Calculated results with some random noise added

Compound	Space group	Case	Theory	Remark	Result
monoclinic HfO2	-	complex of a strontium-for-hafnium substitution and a niobium-for-hafnium substitution	approximate HSE06 hybrid DFT	the host may rearrange around Nb_Hf–Sr_Hf(+1)	(−1/+1) charge transition level above the VBM 0.75 eV
AlN	P63mc, #186	indium hopping between interstitial positions, wurtzite, q=+3	approximate r2SCAN meta-GGA	r2SCAN's barrier changed by +0.38 eV from the smaller supercell to the larger, so it may not be converged in the cell's size; In r2SCAN a form with the displaced host atom further from the guest, or the host further rearranged, lies up to 0.3 eV below the lowest compact form	barrier to migration along the (0 0 1) plane 1.89 eV
α-quartz SiO2	-	complex of interstitial oxygen and an arsenic-for-silicon substitution	approximate HSE06 hybrid DFT	the host may rearrange around As_Si–O_i(-3); As_Si–O_i(-3) may not be converged	binding energy of the complex (As_{Si}^-1 + O_{i}^-2 ⇌ (As_{Si}–O_{i})^-3, positive if bound) -1.44 eV
C	Fd-3m	N on C's site next to interstitial H	approximate HSE06 hybrid DFT	-	binding energy of the complex (neutral pair from neutral constituents, positive if bound) 3.92 eV
cubic Y2O3	Ia-3	vacancy of O next to a vacancy of O	approximate HSE06 hybrid DFT	-	(+1/+2) charge transition level above the VBM 3.77 eV
periclase (MgO)	-	complex of the magnesium vacancy and a sodium-for-magnesium substitution	approximate HSE06 hybrid DFT	-	binding energy of the complex (Na_{Mg}^0 + V_{Mg}^+1 ⇌ (Na_{Mg}–V_{Mg})^+1, positive if bound) 0.69 eV
3C-SiC	-	complex of hydrogen at an interstitial site and hydrogen at an interstitial site	approximate HSE06 hybrid DFT	-	(0/+2) charge transition level below the CBM 1.74 eV
c-BN	-	complex of an oxygen-for-nitrogen substitution and a carbon-for-boron substitution	approximate HSE06 hybrid DFT	-	binding energy of the complex (C_{B}^+1 + O_{N}^+1 ⇌ (C_{B}–O_{N})^+2, positive if bound) -1.39 eV
diamond-cubic Ge	Fd-3m	As on Ge's site next to a vacancy of Ge	approximate HSE06 hybrid DFT	-	binding energy of the complex (As_{Ge}^+1 + V_{Ge}^-2 ⇌ (As_{Ge}–V_{Ge})^-1, positive if bound) 0.94 eV
wurtzite GaN	-	complex of an aluminum-for-gallium substitution and an aluminum-for-gallium substitution	approximate HSE06 hybrid DFT	-	binding energy of the complex (neutral pair from neutral constituents, positive if bound) -0.11 eV
beta-Ga2O3	C2/m	C on O's site next to Zn on Ga's site	approximate HSE06 hybrid DFT	-	(0/+3) charge transition level above the VBM 2.89 eV
HfZrO4	Pc, #7	phosphorus hopping between interstitial positions, ordered ferroelectric, q=+5	approximate r2SCAN meta-GGA	r2SCAN's barrier changed by -0.33 eV from the smaller supercell to the larger, so it may not be converged in the cell's size	barrier to migration in the [1 0 0] direction 1.48 eV
Si	Fd-3m	Na migration by the interstitial mechanism, diamond-cubic, charge +1	approximate r2SCAN meta-GGA	-	E_mig for 3D diffusion 1.54 eV
monoclinic ZrO2	-	complex of hydrogen at an interstitial site and fluorine at an interstitial site	approximate HSE06 hybrid DFT	F_i–H_i can rearrange into a lower defect; F_i can rearrange into a lower defect	binding energy of the complex (F_{i}^-1 + H_{i}^+1 ⇌ (F_{i}–H_{i})^0, positive if bound) 0.74 eV
ZrSiO4	I41/amd, #141	magnesium hopping between interstitial positions, zircon-type, q=+2	approximate r2SCAN meta-GGA	-	barrier to migration in the [0 0 1] direction 0.38 eV
hafnon (HfSiO4)	-	complex of a phosphorus-for-silicon substitution and a nitrogen-for-oxygen substitution	approximate HSE06 hybrid DFT	-	binding energy of the complex (N_{O}^-1 + P_{Si}^+1 ⇌ (N_{O}–P_{Si})^0, positive if bound) 1.02 eV
tetragonal SrTiO3	I4/mcm, #140	complex of hydrogen at an interstitial site and hydrogen at an interstitial site	approximate HSE06 hybrid DFT	sensitive to the host's soft mode; the perfect host can distort, which the reference lacks	binding energy of the complex (Fermi level at the conduction band minimum, positive if bound) -0.45 eV
α-Al2O3	R-3c, #167	complex of a zinc-for-aluminum substitution and a silicon-for-aluminum substitution	approximate HSE06 hybrid DFT	-	binding energy of the complex (neutral pair from neutral constituents, positive if bound) 7.14 eV
sinoite (Si2N2O)	-	complex of a nitrogen-on-oxygen antisite and a boron-for-silicon substitution	approximate HSE06 hybrid DFT	-	(−1/0) charge transition level below the CBM 5.08 eV
bixbyite In2O3	Ia-3, #206	complex of interstitial oxygen and a titanium-for-indium substitution	approximate HSE06 hybrid DFT	-	binding energy of the complex (Fermi level at the conduction band minimum, positive if bound) 1.21 eV
SiGe	F-43m	Ta migration by the interstitial mechanism, ordered zinc-blende, charge +1, unpaired electrons: 2	approximate r2SCAN meta-GGA	-	E_mig for 3D diffusion 1.73 eV
zinc-blende ZnSe	F-43m	Cl on Se's site next to a vacancy of Zn	approximate HSE06 hybrid DFT	-	binding energy of the complex (Cl_{Se}^+1 + V_{Zn}^-2 ⇌ (Cl_{Se}–V_{Zn})^-1, positive if bound) 1.3 eV
rutile SnO2	P42/mnm	Zn on Sn's site next to Zn on Sn's site	approximate HSE06 hybrid DFT	the host may rearrange around Zn_Sn–Zn_Sn(-1)	binding energy of the complex (Zn_{Sn}^-1 + Zn_{Sn}^0 ⇌ (Zn_{Sn}–Zn_{Sn})^-1, positive if bound) 1.45 eV